# Values estimated by a neural network for real and hypothetical materials (not first-principles results)

| compound | space group | functional | valence spin splitting coefficient α [eV Å] |
|---|---|---|---|
| CsH₂Br₃ | C2/c, monoclinic | ML-r²SCAN + SOC | 0.0000 |
| W₂Fr₃NaO₈ | P-3m1, trigonal | ML-r²SCAN + SOC | 0.0000 |
| Mo₂ScCsO₈ | C2/c, monoclinic | ML-r²SCAN + SOC | 0.0000 |
| Cs₂B₁₂Cl₁₂ | Fm-3, cubic | ML-r²SCAN + SOC | 0.0000 |
| GaLiS₂ | Pna2₁, orthorhombic | ML-r²SCAN + SOC | 0.0754 |
| SnS₂Br₂ | C2/m, monoclinic | ML-r²SCAN + SOC | 0.0000 |
| CaReH9 | Cmcm | ML-r²SCAN + SOC | 0.0000 |
| CdCs₂O₂ | Pbcn, orthorhombic | ML-r²SCAN + SOC | 0.0000 |
| ScK₂BSbSeO₄ | P2/m, monoclinic | ML-r²SCAN + SOC | 0.0000 |
| Si(SeO4)2 | C2/m | ML-r²SCAN + SOC | 0.0000 |
| ordered Sr₁.₅Ca₁.₅Ce₂ZrP₆ | P-1, triclinic | ML-r²SCAN + SOC | 0.0000 |
| MgSbTe₃ | R-3, rhombohedral | ML-r²SCAN + SOC | 0.0000 |
| Be2ZrTiN4 | P2/m | ML-r²SCAN + SOC | 0.0000 |
| BiRbGeBr₆ | Pnma, orthorhombic | ML-r²SCAN + SOC | 0.0000 |
| LuTeCl | Pmmn | ML-r²SCAN + SOC | 0.0000 |
| YCeCs₄Ge₂F₁₅ | P-1, triclinic | ML-r²SCAN + SOC | 0.0000 |
| GeRh₂Se₅ | P2/m, monoclinic | ML-r²SCAN + SOC | 0.0000 |
| Mg₃Li₄Si₂N₆ | C2/m, monoclinic | ML-r²SCAN + SOC | 0.0000 |
| ScMgNaS₃ | P2₁/m, monoclinic | ML-r²SCAN + SOC | 0.0000 |
| RbH2PO4 | P21/c | ML-r²SCAN + SOC | 0.0000 |
| ordered Rb₀.₂₅Na₀.₅Li₀.₂₅Cl | Cmcm, orthorhombic | ML-r²SCAN + SOC | 0.0000 |
| Ca₃H₅Cl | Cmcm, orthorhombic | ML-r²SCAN + SOC | 0.0000 |
| InCs₂Br₅ | I4mm, tetragonal | ML-r²SCAN + SOC | 0.1100 |
| Ce₂BaRb₂S₆ | C2/m, monoclinic | ML-r²SCAN + SOC | 0.0000 |